Estimated by a model fitted to DFT

ML-estimated HSE06 hybrid DFT predicts that a carbon–lithium defect pair (C(O)–Li(Al)) in alpha-alumina (R-3c, #167) (remark: shallow levels aren't counted) has a (+5/+4) transition level below the conduction band of 7.72 eV.
estimated HSE06 hybrid DFT predicts that Li on Ga's site next to Na on Ga's site in wurtzite GaN (P63mc) (remark: shallow levels aren't counted) has a (0/-1) acceptor level below the conduction band of 2.1 eV.